Machine-learning estimates, not calculations

formula	space group	system	functional	result
HfO2	Pca21	Zr on Hf's site next to interstitial F	surrogate HSE06	pair binding energy for a Fermi level at the conduction band's bottom -0.35 eV
wurtzite GaN	-	Zn replacing a Ga atom next to a Mn_i interstitial	surrogate HSE06	binding energy (attraction positive) for Zn_Ga(-1) + Mn_i(+1) → Zn_Ga–Mn_i(0) 1.02 eV